* CsH2SeI (Pmma, orthorhombic): ML-r2SCAN+rVV10 hole mass 1.35 m_e
* Yb2In4O9 (C2/c, monoclinic): ML-r2SCAN+U hole mass 7.9 m_e
* C7H16F3NO3S (P-1, triclinic): ML-r2SCAN+rVV10 hole mass 18.7 m_e
* Na2PbSeO6 (P63, hexagonal): ML-r2SCAN hole mass 12.0 m_e
* SrPd(PO4)2 (P-3, trigonal): ML-r2SCAN hole mass 3.4 m_e
* MoOBr4 (I4): ML-r2SCAN+rVV10 hole mass 2.16 m_e
* Na4Cr3SiO8 (P1): ML-r2SCAN+U hole mass 13.0 m_e
* Ba2ErV3O11 (P21/c, monoclinic): ML-r2SCAN+U hole mass 10.8 m_e